{"compound": "orthorhombic Y₃In₅O₁₂", "space_group": "I2₁2₁2₁, #24", "method": "ML-HSE06", "electronic dielectric constant": 3.87}
{"compound": "F-43m AlP(100) on R-3m GeSb2Te4(0001)", "method": "ML-r2SCAN+rVV10 with HSE06 band edges", "valence-band offset (film minus the substrate) [eV]": -0.52}